formula & symmetry & case & theory & remark & result \\
\hline
PbHf$_{0.25}$Ge$_{0.75}$O$_3$/LaAl$_{0.5}$Sc$_{0.5}$O$_3$, strained to SrGeO$_3$ (001) & - & - & an ML model of a dielectric-dependent hybrid+SOC & this method failed a lab check & hole barrier from the first layer into the second 0.89 eV \\
BaRuAs & Pnma & - & ML-r2SCAN meta-GGA & - & plasma frequency 2.50 eV \\
amorphous Al$_{0.5}$Dy$_{0.5}$O$_{1.29}$N$_{0.14}$/4H-SiC gate stack & - & - & ML-r²SCAN with hybrid band edges & a learned potential made the glass; this method failed a lab check; 4f levels left out & electron barrier 0.57 eV \\
amorphous Er$_{0.6}$In$_{0.4}$O$_{1.5}$/InAlAs$_2$ gate stack & - & - & ML-r²SCAN with hybrid band edges & a learned potential made the glass; this method failed a lab check; 4f levels left out & electron barrier 0.20 eV \\
Mo5V3C4 & P21/m & neutral C vacancy, C-rich & ML-r2SCAN meta-GGA & - & formation energy 1.07 eV \\
amorphous Hf57B27Au16 oxide & - & - & ML-r2SCAN meta-GGA & a learned potential made the glass & static dielectric constant 14.5 \\
HgMgTe (Hg content 50%)/MgTe, strained to CdTe (001) & - & - & ML-HSE06+SOC & this method failed a lab check & electron barrier from the first layer into the second 1.21 eV \\
rhombohedral SrSn$_3$O$_4$ & R3m, no. 160 & O vacancy hopping, ion charge: -2, path: the easiest & ML-r²SCAN+rVV10 on a learned potential's paths & - & migration barrier 0.72 eV \\
Cu(001) bonded to YPO$_4$(100) (zircon structure) & - & - & ML-r²SCAN+rVV10 with HSE06 band edges & - & electron barrier 3.47 eV \\
rhombohedral PaPuO$_4$ & R$\bar{3}$m, no. 166 & - & ML-r²SCAN+U & without LO-TO splitting & highest zone-center phonon 571 cm-1 \\
hexagonal Y$_2$AgFe & P6$_3$/mmc, no. 194 & - & ML-r2SCAN meta-GGA & - & shear modulus 21.5 GPa \\
tetragonal Zr$_2$Pd$_3$ & I4/mmm, no. 139 & (102)-oriented surface & an ML model of the study of adsorption in HSE06 (starting from r²SCAN's structures) & - & adsorption energy of HCOO by HSE06 -3.39 eV \\
cubic Pd$_2$AuIn & Fm$\bar{3}$m, no. 225 & - & ML-r2SCAN meta-GGA & - & plasma energy in r2SCAN 7.47 eV \\
LaY3S6 & P21/m & (30-1) surface, from the bulk band edges & ML-r2SCAN meta-GGA & - & ionization potential 6.37 eV \\
Na2NiBiF9 & C2/c & - & ML-r²SCAN+U and HSE06 & - & static dielectric constant 5.61 \\
trigonal CsNaBe$_{10}$Sb$_4$Te$_9$ & P3$_2$21, no. 154 & - & ML-r²SCAN+rVV10 & - & mean lattice thermal conductivity with one isotope of each element at 300 K by the Boltzmann equation in r2SCAN 4.4 W/(m K) \\